Surrogate-model predictions

Compound & Functional & Remark & Result \\
\hline
WN(10-10)/Al(110) junction & ML-r2SCAN+rVV10 & - & work of interfacial separation 2.05 J m⁻² \\
CuAu(101)–ZrC(001) interface & ML-r2SCAN+rVV10 & this method has passed no lab check, and failed one on pairs that react & work of separation (WoS) 2.13 J m⁻² \\